Estimates, from a fitted model

For each compound: ML-estimated band gap energy [electron volts]; ML-estimated volume per atom V₀ [Å³]
SrAl2GeSe6 2.5 25.6
K2Be2Si6S15 4.1 22.2
LaNb3O9 3.4 12.81
NaCaZn3SbP2 0.78 21.5
H4B3C4Cl4O4 5.4 14.61
ZnCrO4 2.3 12.48
SrLuCuO3 3.5 15.28
InSbSe2O 1.2 22.5